Estimates for ideal, clean interfaces

{"compound": "cubic Fe(110)/orthorhombic Bi2O2S(021)", "method": "surrogate r2SCAN+rVV10", "remark": "this method failed a lab check: work of separation", "interface separation energy [J/m2]": 1.67}
{"compound": "orthorhombic Sn2S3(001)/cubic PbSe(111)", "method": "surrogate r2SCAN+rVV10", "interface separation energy [J/m2]": 0.28}
{"compound": "Y(0001)/Ti2N(110)", "method": "surrogate r2SCAN+rVV10", "remark": "this method has passed no lab check, and failed one on pairs that react", "work of interfacial separation per unit area [J/m2]": 2.59}
{"compound": "cubic V3Sb(111)/tetragonal TaAs(001)", "method": "surrogate r2SCAN+rVV10", "interface separation energy [J/m2]": 4.76}
{"compound": "cubic TiW(100) [bcc (100)]/ε-GaSe(0001)", "method": "surrogate r2SCAN+rVV10", "remark": "this method failed a lab check: work of separation", "interface separation energy [J/m2]": 2.08}
{"compound": "V(110)/ZrSi2(001)", "method": "surrogate r2SCAN+rVV10", "remark": "this method has passed no lab check, and failed one on pairs that react", "work of interfacial separation per unit area [J/m2]": 3.86}
{"compound": "rutile RuO2(100)/trigonal HfS2(0001)", "method": "surrogate r2SCAN+rVV10", "remark": "this method failed a lab check: work of separation", "interface separation energy [J/m2]": 0.33}
{"compound": "I41/amd YPO4(100) on R-3m RbYS2(0001)", "method": "surrogate r2SCAN+rVV10", "interface separation energy [J/m2]": 0.24}
{"compound": "TiAl(101)/KTaO3(110)", "method": "surrogate r2SCAN+rVV10", "remark": "this method failed a lab check: a work of adhesion's change between two substrates", "work of interfacial separation per unit area [J/m2]": 1.62}
{"compound": "cubic V3Sb(100)/orthorhombic TiGe2(111)", "method": "surrogate r2SCAN+rVV10", "interface separation energy [J/m2]": 3.34}
{"compound": "anti-Ruddlesden-Popper Ca4P2O(001)/cubic SiC2N4(100)", "method": "surrogate r2SCAN+rVV10", "interface separation energy [J/m2]": 0.75}
{"compound": "4H SiC(0001)B on P-3m1 CaO2H2(0001)", "method": "surrogate r2SCAN+rVV10", "interface separation energy [J/m2]": 3.98}